Estimates, from a fitted model

ML-estimated elastic constant C11 [GPa]
Pt0.56Ni0.44: 317
Nb4N4.6O0.456S0.024: 537
LiHg(ClO3)I2: 45.1
CoVPt: 353
Pr0.98Dy0.02Pd2Ge2: 173
Rb3Fe2Ge2F15: 79
Mg3Ag: 76
Os0.5Mn0.5: 433
Ru23C6: 478
In3As3WS14: 35.7
Ta0.1W0.9: 508
KRbSbF7: 38.1
Rb2NaNdF6: 74
Co0.299Fe1.866O4Ti0.8: 237
V3P: 346
Y3Mg2V3In4S20: 82
K2Ga2Bi2O7: 77
KCsCl2: 37.9
Ca2.99Mg0.01Fe1.95B0.05Zr3O12: 263
Nd2Si4Pb3O14: 139
HfO: 399
Gd3Sn13Pt4: 142
BaMg3Ru3O11 (P6_3/mmc, No. 194): 247
Co2O3: 387